Neural-network predictions for materials that may not exist (not calculations):

Calculations on CsAg2IBr2 in P2_1/m, monoclinic with ML-r2SCAN+rVV10 yield a CBM effective mass of 0.37 m0.
With ML-r2SCAN+rVV10 with HSE06 band edges, we obtain for Se on the As site in CdIn4As4Se in Pmn2_1, orthorhombic (remark: further charges may be stable) a transition level ε(+/0) measured from the VBM of 0.50 eV.
Calculations on interstitial Ba in Ba3SiO in Imma, orthorhombic (at the allowed chemical potentials that minimize its formation energy) with ML-r2SCAN with HSE06 band edges (remark: further charges may be stable) yield a defect formation energy at mid-gap of 3.28 eV.
Calculations on NH4Al(HAsO4)2 in P-1 with ML-r2SCAN+U yield a mh of 11.8 m0.
With ML-r2SCAN+rVV10, we obtain for Cs2Cu2ZrSe4 in P-4, tetragonal an E_f of -1.15 eV per atom.
Calculations on a Hf (0001)/MgTiO3 (0001) junction with ML-r2SCAN+rVV10 (remark: this method failed a lab check) yield a work of separation per unit area of 2.23 J/m2.
Calculations on the Au–Te exchange defect in Au2Ir3TeS6 in Pm, monoclinic (charge: 0) with ML-r²SCAN yield a formation energy of a close antisite pair of 1.32 eV.
With ML-vdW-DF3-opt2, we obtain for Ta2PtSeSO4(0 0 1) in Pm, monoclinic an electron work function of 5.99 eV.